ML-r²SCAN predicts that calcium hexaboride (CaB6) (Cmcm, No. 63) has a cell volume per atom of 9.81 Å³ per atom. ML-r²SCAN predicts that GaRuO(AsO4) (P-4b2, No. 117) has a cell volume per atom of 12.0 Å³ per atom.